AlAs0.625P0.375/CdSe heterojunction on a (001) GaAs substrate; ML-HSE06 with spin–orbit coupling (remark: this method failed a lab check); hole barrier from the first layer into the second: 0.06 eV
Pt8Pd2Sb (space group C2/m, no. 12), (310) facet; ML-r²SCAN; work function: 5.33 eV
a-Ge0.14Sb0.36Se0.5; ML-r2SCAN+rVV10 (remark: a learned potential made the glass); formation energy: -0.12 eV/atom
C2/m Ta2Te3(20-1) on Fm-3m YH2(111); ML-r2SCAN+rVV10 (remark: this method failed a lab check); work of separation: 1.07 J/m²
MnNi4Cu (space group P21/m, no. 11); ML-r²SCAN; predicted band gap: 0.00 eV
a-Ag0.08Te0.92; ML-r2SCAN+rVV10 (remark: a learned potential made the glass); Young's modulus: 23.2 GPa
GdRu4B4 (space group I41/acd, no. 142), (100) facet; ML-r²SCAN; surface energy: 2.46 J/m²
CaB4Se7 (space group Pmn21, no. 31); ML-HSE06; electronic permittivity: 6.64
MgSnO2F2 (space group Pmmm, no. 47); ML-HSE06; predicted band gap: 3.79 eV
Mg2NF(001) (I41/amd)/CuGaSe2(101) (I-42d); ML-r2SCAN+rVV10 (remark: this method failed a lab check); work of separation: 0.69 J/m²
Na9Ca3MgHg3O16 (space group Pm-3n); ML-r²SCAN; shear modulus: 37.8 GPa
MgO(100) (Fm-3m)/GaPO4(0001) (P3121); ML-r2SCAN+rVV10 with HSE06 band edges; valence offset (film less substrate): 1.36 eV
monolayer WSi2N4 on CoSi2(111); ML-r2SCAN+rVV10 with HSE06 band edges (remark: this method failed a lab check); electron barrier: 1.93 eV
W3Lu deposited on amorphous HfO2; ML-r²SCAN (remark: a learned potential made the glass; this method failed a lab check); effective work function: 3.45 eV
a-Si0.63Mg0.37O1.63; ML-HSE06 (remark: a learned potential made the glass); predicted gap with tail states: 5.49 eV
Ag5Au3S4 (space group P1, no. 1); ML-HSE06; predicted band gap: 1.72 eV
a-Ge0.4In0.31Ga0.29O1.7; ML-r2SCAN+rVV10 (remark: a learned potential made the glass); density: 5.40 g/cm³
Ga3Ru deposited on amorphous HfSiO4; ML-r²SCAN (remark: a learned potential made the glass); unrelaxed work of separation: 0.47 J/m²
Pu2GeC (space group P63/mmc, no. 194), (10-10) facet; ML-r²SCAN; surface energy: 1.07 J/m²
Li9CrN5 (space group P-1, no. 2); ML-r2SCAN+rVV10; bulk modulus: 78 GPa
a-Zr0.67Hf0.22Sc0.11O1.945; ML-r2SCAN with HSE06's shift (remark: a learned potential made the glass; this method failed a lab check); predicted Tauc gap: 5.14 eV
In0.625Al0.375As/Cd0.3125Mg0.6875S heterojunction on a (001) GaSb substrate; ML-HSE06 with spin–orbit coupling (remark: this method failed a lab check); electron barrier from the first layer into the second: 0.48 eV
Cu3PSe4 (space group I-42m, no. 121), (001) facet, from the bulk band edges; ML-HSE06; ionization energy: 5.08 eV
C (space group P63/mmc, no. 194), dilute oxygen at a substitutional site; ML-r2SCAN+rVV10; heat of solution from its element: 3.23 eV